Estimates, from a fitted model

Table. ML-estimated modulus of compression [GPa].
HfFe3: 156
TaBi2: 82
Co$_{1.7664}$Zn$_{0.1536}$O$_{0.9}$N$_{0.18}$: 184
Nb2.91As0.09Sn0.9: 162
Ge2Se3S: 17.6
CdLi$_2$O$_5$S: 62
Ca2AgGe3: 59
Ti$_{0.13}$V$_{0.87}$: 149
NbScInC: 135
NdAlGe3: 77
cubic FeNi$_2$H$_6$ (Fm$\bar{3}$m): 130
LuNb: 89
La$_2$CdO$_4$: 112
Al$_4$NiO$_7$: 226
Ba3N2: 36.7
Ca$_{0.41}$Ba$_{0.6}$Sn$_{1.01}$Fe$_{0.01}$Si$_{0.98}$O$_5$: 107
cubic Fe$_{2.397}$Re$_{0.0059}$Mn$_{0.5821}$O$_4$ (Fd$\bar{3}$m): 173
NaFe$_3$P$_3$H$_4$O$_{12}$F$_2$: 70
KFeTe$_2$O$_6$: 43.7
RuAs$_2$O$_7$: 63
LuGa$_2$: 82
AlZnGeN3: 186
KTmO$_2$: 88
NaH$_6$C$_2$PTe$_3$Se: 12.2
Cs(FePb$_3$)$_4$: 39.5
monoclinic Ni$_{0.6}$Zn$_{0.4}$Cs$_2$SO$_5$ (C2/c): 33.4
SrH$_9$Re: 26.5
Ru2S3: 172
As$_6$N$_4$O: 41.7
Fe$_{0.8}$Mn$_{0.2}$: 140
RuRh$_2$: 284
Cu$_{0.41}$Pd$_{0.59}$Te$_2$: 58